Rough figures, taken from calculations and perturbed at random

Crystal	Space group	System	Functional	Remark	Result
InGaZnO4	P2/m	Hf_In-Zn_Ga complex, an ordered alloy	approximate HSE06	-	stabilization energy of the pair in Hf_In(+1) + Zn_Ga(-1) → Hf_In–Zn_Ga(0) 0.58 eV
m-HfO2	-	Sn on Hf's site next to a vacancy of O	approximate HSE06	-	reaction energy gain for Sn_Hf(-1) + v_O(0) → Sn_Hf–v_O(-1) 2.18 eV
diamond cubic Si	Fd-3m	P at a site normally held by Si and a vacancy left by a missing Si atom side by side	approximate HSE06	-	thermodynamic charge transition level (+1/0) from the valence band 0.03 eV
Hf0.5Zr0.5O2 in hafnia's polar orthorhombic form, with Hf and Zr in alternate (001) planes	-	aluminum atom occupying a zirconium site next to a Si_Hf substitution	approximate HSE06	the host may rearrange around Al_Zr–Si_Hf(+2); the host may rearrange around Al_Zr(+1)	association energy for Al_Zr(+1) + Si_Hf(+1) → Al_Zr–Si_Hf(+2) 0.36 eV